Machine-learning estimates for real and hypothetical materials.

Compound  Symmetry  Method  K0 [GPa]
Tl2MnHf2S6  No. 225  ML-r²SCAN+rVV10  59
C4Ga3Ge  No. 123  ML-r²SCAN  164
Hf6Mg3Al9Cu10Pd2  No. 160  ML-r²SCAN  127
Ni2O(SO4)  C2/m  ML-r²SCAN+U  82
Nd3SbSe3  R3c  ML-r²SCAN+rVV10  69
Ba2Au3InBi4  No. 115  ML-r²SCAN  53
SrYNi  P21/m  ML-r²SCAN+rVV10  23.7
Ti2IrPo6  No. 162  ML-r²SCAN+D4  33.3
Co3Ga  Pmmn  ML-r²SCAN  183
Sc3AuO  Pm-3m  ML-r²SCAN+rVV10  130
C24H32N8O6S2  C2  ML-r²SCAN+rVV10  13.3
ScTe5  No. 15  ML-r²SCAN  18.3
Sr2Ta3Nb6Ag4O30  No. 65  ML-r²SCAN  190
Be8Sc8RuSi7N24  No. 1  ML-r²SCAN  201
TmRuAs  No. 189  ML-r²SCAN  154
FeLuPd  I4/mmm  ML-r²SCAN  116